Estimates for ideal, clean interfaces

formula & functional & remark & work of separation [J/m²] \\
\hline
cubic RhSi(100)/orthorhombic Rb$_2$S$_3$(010) & estimated r²SCAN+rVV10 & this method failed a lab check: work of separation & 0.98 \\
cubic CaF$_2$(111)/β-Mg$_2$Si(111) & estimated r²SCAN+rVV10 & - & 0.54 \\
CsCl-type NdCd(100)/cementite-type Cr$_3$C(001) & estimated r²SCAN+rVV10 & - & 3.62 \\
Ce(001)/LaOBr(001) stack & estimated r²SCAN+rVV10 & this method failed a lab check: a work of adhesion's change between two substrates & 0.74 \\